amorphous SiO2/HfO2 with an oxide layer of 75% Y and 25% Eu was studied in ML-DFT (r2SCAN) (remark: a learned potential made the glass; this method failed a lab check; the HfO2 is largely crystalline), where its threshold shift equals -0.406 V.
Within ML-DFT (r2SCAN), Ge and In on each other's sites in InGe2 (P-3) (charge: 0) is found to have an energy to exchange two nearby atoms of 0.82 eV.
Within ML-r2SCAN+U and HSE06, O15 P1 Sn5 V3 (P-1, no. 2) is found to have a static permittivity of 18.4.
Within ML-hybrid DFT (HSE06), Ag3 Al1 Cl9 Hg1 (R32, no. 155) is found to have an estimated band gap of 0.00 eV.
Gd4 Rb4 S7 Se1 (R-3m, no. 166) was studied in ML-r2SCAN and r2SCAN+rVV10, where its static permittivity equals 11.6.
Within ML-DFT (r2SCAN), Cu and Zn on each other's sites in CuZn2GaTe4 (I-42m) (charge: 0) is found to have an energy to exchange two nearby atoms of 0.14 eV.
Within ML-DFT (r2SCAN), the (001) surface of Ge1 Nd1 Ni1 (Pnma, no. 62) is found to have a surface energy of 1.33 J/m2.
Within ML-r2SCAN, quasi-harmonic to first order, SiIn (Pm-3m) is found to have a mean linear thermal expansion at 300 K by r2SCAN of 20.7 10⁻⁶/K.